# Estimates from a network trained on simulations for possibly hypothetical materials (not calculations)

Task: estimate the ML-r2SCAN+rVV10 with HSE06 band edges result for the cubic PbS(100)/hexagonal InN(10-10) interface.
Answer: valence band offset Ev(PbS) − Ev(InN) 1.17 eV

Q: What does ML-r2SCAN+rVV10 give for Zn(10-10)/SnS2 monolayer?
A: The unrelaxed work of separation W_sep is 0.54 J/m^2.